According to ML-r2SCAN meta-GGA, monoclinic Y2SnGe (P2_1/m, monoclinic) has a ħω_p of 3.57 eV.
According to ML-r2SCAN meta-GGA, TmZnSb2 (P4/nmm) has a ΔHf of -0.59 eV atom⁻¹.
At the ML-r2SCAN+rVV10 level, the Nb2CS2 homobilayer (remark: this method failed a lab check) shows a separation energy per unit area of 0.384 J m⁻².
According to ML-r2SCAN+rVV10, a-Ag18Ge39Te35Se8 (remark: a learned potential made the glass) has a Young's modulus (Y) of 36.6 GPa.